Surrogate-model predictions for materials that may not exist (not calculations):

At the ML-r²SCAN+rVV10 shifted to the HSE06 gap level, ordered Rb₁.₅Li₀.₅LaGaTe₂.₅Se₁.₅ (Cmc2₁) shows a refractive index n (λ = 589 nm) of 2.73.

At the ML-r²SCAN shifted to the HSE06 gap level, CaCd2CrN4 (Pmn21) shows a refractive index n (λ = 589 nm) of 3.08.

At the ML-r²SCAN shifted to the HSE06 gap level, Tb₄CuTe₅O₁₅Cl₃ (C2) shows a refractive index n (λ = 589 nm) of 2.03.

According to ML-r²SCAN shifted to the HSE06 gap, VGaRa₂O₆ (Fm3̄m) has a refractive index n (λ = 589 nm) of 2.60.

According to ML-r²SCAN shifted to the HSE06 gap, ZnCa₅S₆ (C2/m) has a refractive index n (λ = 589 nm) of 2.32.

At the ML-r²SCAN+rVV10 shifted to the HSE06 gap level, H₃Co₃O₆ (Pnma) shows a refractive index n (λ = 589 nm) of 2.33.

At the ML-r²SCAN shifted to the HSE06 gap level, GaSbO4 (P-1) shows a refractive index n (λ = 589 nm) of 1.99.

According to ML-r²SCAN+rVV10 shifted to the HSE06 gap, Sr6Sb2PN (P21/c) has a refractive index n (λ = 589 nm) of 3.50.

According to ML-r²SCAN+U shifted to the HSE06 gap, PdSnCrO₆ (P4₂nm) has a refractive index n (λ = 589 nm) of 3.12.

At the ML-r²SCAN+U shifted to the HSE06 gap level, MoCrScO₆ (P3̄1c) shows a refractive index n (λ = 589 nm) of 2.61.

At the ML-r²SCAN+rVV10 shifted to the HSE06 gap level, AuSr₈P₅ (I4̄) shows a refractive index n (λ = 589 nm) of 3.79.

According to ML-r²SCAN+rVV10 shifted to the HSE06 gap, UK₅Se₅ (C2/m) has a refractive index n (λ = 589 nm) of 2.43.